The (12-32) surface of Fe13Co4Si2Ge3Ru6 (R3m) was studied in an ML model of the study of adsorption in HSE06 (starting from r²SCAN's structures), where its HSE06-calculated hydrogen adsorption energy ΔE_H equals -0.85 eV. A (001)-oriented surface of In9Te14Pd10W3 (Pmmn) was studied in ML-RPBE, where its E_ads(N) from RPBE equals 1.24 eV. A (001)-oriented surface of Mg3Ga2Sn (P4/mmm) was studied in an ML model of the study of adsorption in HSE06+D4 (starting from r²SCAN's structures), where its ΔE_ads of S (HSE06-D4) equals -1.56 eV. A (112)-oriented surface of MgCr3Cd2O12 (Cmcm) was studied in ML-BEEF-vdW, on RPBE's structures, where its BEEF-vdW adsorption energy of CO equals -0.23 eV. A (112)-oriented surface of ZrPt6Sn (P4/mmm) was studied in ML-RPBE, where its E_ads(H) from RPBE equals -0.51 eV. A (100)-oriented surface of V7Sn (Pm-3) was studied in an ML model of the study of adsorption in HSE06 (starting from r²SCAN's structures), where its HSE06 adsorption energy of H2O equals -0.96 eV. Within ML-DFT-r2SCAN, a (112)-oriented surface of Ti2AuBe5 (P4/mmm) is found to have a r²SCAN adsorption energy of NH3 of -1.39 eV. Within ML-DFT-r2SCAN, a (110)-oriented surface of Sc2ZrAlC (P4/mmm) is found to have a r²SCAN adsorption energy of H2O of -1.18 eV. A (-211)-oriented surface of K3ReO2(CN)4 (P-1) was studied in ML-DFT-r2SCAN, where its meta-GGA (r2SCAN) adsorption energy for *O equals 2.23 eV. Within ML-DFT-r2SCAN, a (100)-oriented surface of YCo3C (Pm-3m) is found to have a meta-GGA (r2SCAN) adsorption energy for *H of -1.01 eV. Within an ML model of the study of adsorption in HSE06+D4 (starting from r²SCAN+rVV10's structures), a (201)-oriented surface of Zr9Co2P4 (P4/mbm) is found to have a ΔE_ads of S (HSE06-D4) of -3.85 eV. A (111)-oriented surface of Mg32Si15Sb (Im-3m) was studied in an ML model of the study of adsorption in HSE06+D4 (starting from r²SCAN's structures), where its ΔE_ads(OH) at the HSE06-D4 level equals -1.78 eV. A (100)-oriented surface of CdMg3Te4 (P-43m) was studied in an ML model of the study of adsorption in HSE06+D4 (starting from r²SCAN's structures), where its ΔE_ads of H (HSE06-D4) equals 1.54 eV. Within ML-RPBE, the (001) surface of LaIr2Si2 (I4/mmm) is found to have an E_ads(C) from RPBE of 2.92 eV. Within an ML model of the study of adsorption in HSE06+D4 (starting from r²SCAN's structures), the (210) surface of HgSe2 (Pbca) is found to have a ΔE_ads(CO) at the HSE06-D4 level of -0.23 eV. A (111)-oriented surface of CaNb2C3 (C2/m) was studied in ML-RPBE, where its CH3 adsorption energy using the revised PBE functional of Hammer, Hansen and Nørskov equals 0.15 eV.